# Values estimated by a neural network (not first-principles results)

Crystal; Symmetry; Case; Theory; Remark; Result
Zn2OS; I-42d; Fe on Zn's site; ML-r2SCAN with HSE06 band edges; further charges may be stable; transition level above valence band (+1/0) 1.53 eV
NiNbSbO6; P42nm; -; ML-r2SCAN+U; -; shear modulus 97 GPa
α-Pt2Si(100)/cubic CsPbF3(100) interface; -; -; ML-r2SCAN+rVV10; this method failed a lab check; work of separation 0.57 J/m²
CGa2Ru2Y2(10-1) surface; C2/m, monoclinic; -; ML-r²SCAN; -; work function 3.65 eV
a-TeTiON (20.2 at.% Te, 17.9 at.% Ti, 33.4 at.% O and 28.5 at.% N); -; -; ML-r2SCAN+rVV10; a learned potential made the glass; density 4.83 g/cm³
La3Sn2Zn2; Immm, orthorhombic; neutral missing Sn atom, in the tin-rich limit; ML-r²SCAN; -; formation energy 2.94 eV
a-ITZO (In:Zn:Sn = 55:30:15); -; -; ML-r2SCAN+rVV10; a learned potential made the glass; density 6.56 g/cm³
InAs/In0.4375Ga0.5625As0.5625P0.4375 on InP(001); -; -; ML-HSE06 + spin-orbit coupling; this method failed a lab check; electron barrier from the first layer into the second 0.40 eV
Na2HfRu4As4; I4/mmm; -; ML-r²SCAN; -; formation energy -0.55 eV/atom
a-Te-Ni-As (37 at.% Ni and 24 at.% As, balance Te); -; -; ML-r2SCAN+rVV10; a learned potential made the glass; Young's modulus 34.2 GPa
MnO6Sn5; C2/m, monoclinic; neutral missing O atom, in the oxygen-rich limit; ML-r2SCAN+U; -; formation energy 3.71 eV
GeInZr; I4/mmm, tetragonal; neutral missing In atom, in the indium-rich limit; ML-r²SCAN; -; formation energy 1.11 eV
amorphous Co-Sc-B alloy (11 at.% Sc and 7 at.% B, balance Co); -; -; ML-r²SCAN; "a learned potential made the glass; the modulus is about 15% above a fully relaxed glass's"; Young's modulus 135 GPa
Ni2YbZn; Fm-3m, cubic; -; ML-r²SCAN; -; plasma frequency 4.17 eV
La7Al8ThO24; R32; -; ML-HSE06; -; predicted band gap 0.53 eV
Zn4P5S2Cl9; P-1; -; ML-r2SCAN+rVV10; -; electron effective mass 6.2 m_e
H7Li5Sr; Cmcm, orthorhombic; -; ML-r²SCAN; -; predicted band gap 3.46 eV
Cs2Y2UTe6; C2/m; -; ML-r2SCAN+rVV10; -; electron effective mass 7.9 m_e
C2GeHf3N2Zr2; P-3m1, trigonal; V_N migration, path: the easiest; ML-r2SCAN on a learned potential's paths; -; migration barrier 3.27 eV
Ga0.375Al0.625As–In0.125Ga0.875As0.5P0.5 heterointerface, pseudomorphic on ZnSe(110); -; -; ML-HSE06 + spin-orbit coupling; this method failed a lab check; hole barrier from the first layer into the second -0.15 eV
Ag5C8N4O8SrTl5; C2, monoclinic; -; ML-r2SCAN+rVV10; -; predicted band gap 1.78 eV
Er2Hf2O7; P41212, tetragonal; -; ML-r²SCAN; -; electron effective mass 1.01 m_e
In4Sb4PtRh3; F-43m; (110) surface; ML-r²SCAN; -; surface energy 0.87 J/m2
Ga3GeP5Zn; C2221, orthorhombic; missing Ge atom; ML-r2SCAN+rVV10 with HSE06 band edges; further charges may be stable; transition level above valence band (+1/0) 0.51 eV
VPoHO4; P21; -; ML-r2SCAN+rVV10; -; shear modulus 32.3 GPa
C16Ta8ThZr7; P-1, triclinic; -; ML-r²SCAN; -; predicted band gap 0.00 eV
Co2Zn2Ga; P4/mbm; -; ML-r²SCAN; -; resistivity at 300 K 28.4 μΩ cm
N6Nb2Pm3; I4/mmm, tetragonal; -; ML-PBEsol; -; resistivity at 300 K 58 μΩ cm
amorphous silicon tantalum aluminum oxide (Ta/(Si+Ta+Al) = 0.3, Al/(Si+Ta+Al) = 0.27); -; -; an ML model of a learned potential; -; density 3.83 g/cm³
Pt(Ga) alloy at 650 K; -; -; ML-r²SCAN; -; free energy of segregation to grain boundaries -0.10 eV
AsLaORh; P4/nmm, tetragonal; -; ML-r²SCAN; -; formation energy -2.17 eV/atom
Ge4Nb3U2; Pnma, orthorhombic; -; ML-PBEsol; -; bulk modulus 154 GPa